Q: What does ML-r2SCAN give for rhombohedral Na5Ce3S8 (space group No. 166)?
A: The bulk modulus is 42 GPa.

Task: estimate the ML-r2SCAN+rVV10 result for a bilayer of TiCl3 (remark: this method failed a lab check).
Answer: work of separation 0.19 J/m²

Task: estimate the ML-r2SCAN with HSE06 band edges result for a Cu-site vacancy in monoclinic Cu2Al2SeS3 (space group No. 5) (remark: further charges may be stable).
Answer: transition level above valence band (0/-1) 0.2 eV

Task: estimate the ML-r2SCAN result for monoclinic Sc3PdSi3 (space group No. 12).
Answer: plasma frequency 2.4 eV

Task: estimate the ML-r2SCAN result for CsAg3Sn2AsI5 (space group P21/c).
Answer: formation energy -0.5 eV/atom

Q: What does ML-r2SCAN+D4 give for tetragonal Sn5Bi2(201) surface (space group No. 129)?
A: The work function is 4.1 eV.

Q: What does an ML model of the study of adsorption in HSE06 (starting from r2SCAN's structures) give for the (001) surface of MgCd3O4 (space group I-42m)?
A: The adsorption energy of H by HSE06 is -0.7 eV.

Task: estimate the ML-r2SCAN with HSE06 band edges result for an In dopant on a Ge site in monoclinic ordered Ge0.4375Si0.5625 (space group No. 6) (at the chemical potential limit most favorable to the defect) (remark: further charges may be stable).
Answer: formation energy with Fermi level in mid gap 0.8 eV